Surrogate-model predictions

- InxGa1−xAs (x = 0.3125)/AlAs1−xSbx (x = 0.875) heterojunction (substrate: AlAs0.55Sb0.45(001)): ML-HSE06 + spin-orbit coupling (remark: this method failed a lab check) barrier height for holes going from the first layer to the second layer -0.26 eV
- InP/In0.1875Al0.8125As0.8125Sb0.1875 heterojunction (substrate: GaSb(001)): ML-HSE06 + spin-orbit coupling (remark: this method failed a lab check) barrier height for holes going from the first layer to the second layer -0.23 eV
- InxAl1−xP (x = 0.5)/AlxGa1−xAs (x = 0.6875) heterojunction (substrate: In0.1875Al0.6875Ga0.125P(110)): ML-HSE06 + spin-orbit coupling (remark: this method failed a lab check) barrier height for holes going from the first layer to the second layer -0.41 eV
- Si/GaAs1−xPx (x = 0.25) heterojunction (substrate: GaAs(001)): ML-HSE06 + spin-orbit coupling (remark: this method failed a lab check) barrier height for holes going from the first layer to the second layer -0.03 eV